Rough figures, taken from calculations and perturbed at random

Crystal, Space group, Case, Method, Remark, Result
monoclinic HfO2, -, Sr at a site normally held by Hf paired with a single Sr atom replacing Hf at nearest-neighbour distance, approximate HSE06, -, binding energy of the -4 complex -0.6 eV
4H-SiC, -, pair made of a magnesium-for-silicon substitution and a vanadium-for-silicon substitution, approximate HSE06 hybrid DFT, -, transition level above valence band (-1/-2) 2.03 eV
α-quartz SiO2, P3221, Mg_Si-V_O pair, approximate HSE06, the host may rearrange around Mg_Si(0), binding energy (positive if they attract) (Mg_Si(0) + v_O(0) → Mg_Si–v_O(0)) 5.77 eV
wurtzite GaN, P63mc, empty N lattice site and one In atom in place of a host Ga atom on neighbouring sites, approximate HSE06, -, "complex binding energy, In_Ga(0) + v_N(+2) → In_Ga–v_N(+2) -0.04 eV"